crystal	space group	theory	remark	estimated offset of the absorption onset above the band gap [eV]
NaAg4F7	#1	ML-r2SCAN shifted to the HSE06 gap	-	0.033
PrBi2O4I	#123	ML-r2SCAN shifted to the HSE06 gap	4f levels left out	0.463
Pd2OCl2	I41/amd	ML-r2SCAN shifted to the HSE06 gap	-	0.174
PbGeS2	Pmc21	ML-r2SCAN+rVV10 shifted to the HSE06 gap	-	0.474
Rb2Pb2O3	I213	ML-r2SCAN+rVV10 shifted to the HSE06 gap	-	0.090
Lu2MgMnO6	#12	ML-r2SCAN+U shifted to the HSE06 gap	-	0.208
Ca10(PO4)6S	#147	ML-r2SCAN shifted to the HSE06 gap	-	0.445
CsRbCuCl4	P21/m	ML-r2SCAN+rVV10 shifted to the HSE06 gap	-	0.046
Se4O5Br2	#14	ML-r2SCAN shifted to the HSE06 gap	-	0.111
bismuth niobate	#52	ML-r2SCAN shifted to the HSE06 gap	-	0.153
thallium(I) hydroxide	#129	ML-r2SCAN+rVV10 shifted to the HSE06 gap	-	0.479
CsGaMo2O8	P-3m1	ML-r2SCAN shifted to the HSE06 gap	-	0.094
Nb6V3O11	#12	ML-r2SCAN+U shifted to the HSE06 gap	-	0.201
BaCeF6	#225	ML-r2SCAN shifted to the HSE06 gap	-	0.390
zinc orthotellurate	#14	ML-r2SCAN shifted to the HSE06 gap	-	0.592
CsScZnAt2S2	#2	ML-r2SCAN shifted to the HSE06 gap with spin–orbit coupling	-	0.215
SiTeS	#24	ML-r2SCAN+rVV10 shifted to the HSE06 gap	-	0.717
C26H36ZnO4P2	#2	ML-r2SCAN+rVV10 shifted to the HSE06 gap	-	0.050
Sr3CdSb2As	#12	ML-r2SCAN+rVV10 shifted to the HSE06 gap	-	0.300
Ca2ZnAs2	#72	ML-r2SCAN+rVV10 shifted to the HSE06 gap	-	0.588
Na2CaAt2Cl2	#139	ML-r2SCAN shifted to the HSE06 gap with spin–orbit coupling	-	0.076
BaLaNiTe3	P-1	ML-r2SCAN+rVV10 shifted to the HSE06 gap	-	0.174
Mg4TiSn3Se12	#2	ML-r2SCAN+rVV10 shifted to the HSE06 gap	-	0.171
strontium hydride	#62	ML-r2SCAN shifted to the HSE06 gap	-	0.415
Fr3TlTe2	#115	ML-r2SCAN+rVV10 shifted to the HSE06 gap	-	0.200
Sr3FePaS6	Cm	ML-r2SCAN+rVV10 shifted to the HSE06 gap	-	0.065
HgZn2Be3Te6	#26	ML-r2SCAN shifted to the HSE06 gap	-	0.409
Ti2As2O7	#12	ML-r2SCAN shifted to the HSE06 gap	-	0.163
KHMo2O7	P-1	ML-r2SCAN shifted to the HSE06 gap	-	0.077
Rb2SOF4	#63	ML-r2SCAN shifted to the HSE06 gap	-	0.034
Zn2Ta2O7	#12	ML-r2SCAN shifted to the HSE06 gap	-	0.325
Ca3SeF3	#148	ML-r2SCAN shifted to the HSE06 gap	-	0.230